ML estimates for materials that may not exist:

ML-r²SCAN run on C3Sr (P21/c, #14) finished: N(EF) = 0.161 per eV per atom
ML-r²SCAN+rVV10 run on BGeS3 (P1, #1) finished: bulk modulus = 17 GPa
ML-r²SCAN shifted to the HSE06 gap run on AlCrO5Os (C2/c, #15) finished: n(589 nm) = 3.03
ML-r²SCAN run on Ir2PtSc (I4/mmm, #139) finished: E_form (SOC) = -0.73 eV per atom
ML-r²SCAN+rVV10 run on CsKO (C2/m, #12) finished: vibrational free energy at 1000 K = -470 meV per atom
ML-r²SCAN run on TaZn (Pnma) finished: Im ε_inter at ħω = 2 eV = 22.2
ML-r²SCAN run on Ni4Sb2Sc3 (P-3m1, #164) finished: L* (CIELAB colour) = 74.1
ML-r²SCAN shifted to the HSE06 gap run on AgGa2LiO2S2 (P21/c, #14) finished: absorption threshold for vertical transitions at α = 10 μm⁻¹ = 4.16 eV